Surrogate-model predictions for materials that may not exist:

ML-r²SCAN run on tetragonal BaZnF4 (barium zinc fluoride) in I41/a, #88, neutral Zn vacancy (V(Zn)), Zn-rich regime finished: defect formation energy = 8.80 eV
ML-r²SCAN run on tetragonal RbTl2Zn2F7 (rubidium thallium zinc fluoride) in I4/mmm, #139, neutral Tl vacancy (V(Tl)), Tl-rich regime finished: defect formation energy = 3.20 eV
ML-r²SCAN run on orthorhombic Mg2CoN2 (magnesium cobalt nitride) in Cmme, #67, neutral Mg vacancy (V(Mg)), Mg-rich regime finished: defect formation energy = 3.50 eV
ML-r²SCAN run on orthorhombic La3Mn2Zn2Ge4 (lanthanum manganese zinc germanide) in Immm, #71, neutral Mn vacancy (V(Mn)), Mn-rich regime finished: defect formation energy = 0.80 eV
ML-r²SCAN run on Ru2MnGa in Fm-3m, neutral Ga vacancy, Ga-rich finished: defect formation energy = 3.81 eV
ML-r²SCAN run on orthorhombic Rb3TaSe4 (rubidium tantalum selenide) in Pnma, #62, neutral Se vacancy (V(Se)), Se-rich regime finished: defect formation energy = 3.81 eV
ML-r²SCAN run on orthorhombic Sn7GeO16 in Immm, #71, neutral Ge vacancy (V(Ge)), Ge-rich regime finished: defect formation energy = 12.10 eV
ML-r²SCAN run on Y5AgBi3 in P63/mcm, neutral Bi vacancy, Bi-rich finished: defect formation energy = 3.59 eV
ML-r2SCAN+rVV10 run on As2S11 in P1, neutral As vacancy, As-rich finished: defect formation energy = 1.27 eV
ML-r2SCAN+U run on tetragonal Ca6ZnFe2WO14 in P4, #75, neutral O vacancy (V(O)), O-rich regime finished: defect formation energy = 0.65 eV
ML-r²SCAN run on monoclinic Y2MnBBi in C2/m, #12, neutral B vacancy (V(B)), B-rich regime finished: defect formation energy = 1.60 eV
ML-r2SCAN+rVV10 run on orthorhombic CuHfSnS4 (copper hafnium tin sulfide) in Imma, #74, neutral Hf vacancy (V(Hf)), Hf-rich regime finished: defect formation energy = 5.37 eV